Surrogate-model predictions

When Ge on Al's site next to interstitial Cu in alpha-Al2O3 is calculated with surrogate HSE06 (remark: shallow levels aren't counted), the +3/+2 thermodynamic level below the CBM is 5.95 eV.
We ran ML-estimated HSE06 on Al at a Si site next to In substituting for Si in 4H-SiC (remark: shallow levels aren't counted) and found that its energy of the -1/-2 transition below the conduction band bottom is 2.16 eV.
We ran ML-predicted HSE06 on the nearest-neighbour configuration of Mo on the Ga sublattice and one S atom in place of a host O atom in beta-Ga2O3 (space group C2/m) (remark: shallow levels aren't counted) and found that its ε(+5/+3) measured down from the conduction band edge is 3.3 eV.
We ran ML-HSE06 on S on the P sublattice with the Mo-on-In substitution as its nearest neighbour in ZB InP (remark: shallow levels aren't counted) and found that its E_C − ε(+1/0) is 0.41 eV.
When Ca substituting for Si and the C_N substitutional defect side by side in β-Si3N4 is calculated with surrogate HSE06 (remark: shallow levels aren't counted), the depth of the -2/-3 level below the CBM is 1.91 eV.
When the Fe_Ce-H_i complex in fluorite CeO2 is calculated with ML-HSE06 (remark: shallow levels aren't counted), the transition level below conduction band (-1/-2) is 0.13 eV.
We ran ML-estimated HSE06 on the As_C-Se_C pair in diamond (remark: shallow levels aren't counted) and found that its transition level below conduction band (+3/+2) is 4.19 eV.
We ran surrogate HSE06 on substitutional Hf on the Si site in the first coordination shell of a single N interstitial in α-quartz SiO2 (remark: shallow levels aren't counted) and found that its distance of the +2/+1 level below the conduction band is 7 eV.
When the nearest-neighbour configuration of a single O interstitial and the N_O substitutional defect in wurtzite ZnO is calculated with ML-predicted HSE06 (remark: shallow levels aren't counted), the transition level below conduction band (+3/+1) is 1.88 eV.
When Na substituting for Hf next to Te on the O site in hafnon (HfSiO4) is calculated with ML-HSE06 (remark: shallow levels aren't counted), the distance of the -2/-3 level below the conduction band is 3.96 eV.
When arsenic substituting for oxygen paired with silicon at a hafnium site in monoclinic HfO2 is calculated with ML-estimated HSE06 (remark: shallow levels aren't counted), the E_C − ε(+1/-1) is 3.1 eV.
We ran surrogate HSE06 on the 1NN complex of Li substituting for Al with Sn occupying one Al site in 2H-AlN (remark: shallow levels aren't counted) and found that its distance of the +1/0 level below the conduction band is 4.93 eV.
When the V_S-K_i complex in zinc-blende ZnS is calculated with ML-estimated HSE06 (remark: shallow levels aren't counted), the ε(+1/0) measured down from the conduction band edge is 0.84 eV.
We ran ML-estimated HSE06 on the Ga_Zn-Mn_i complex in crystalline InGaZnO4, with Ga and Zn ordered in rows (remark: shallow levels aren't counted) and found that its charge transition level (+2/+1) below the conduction band minimum is 0.75 eV.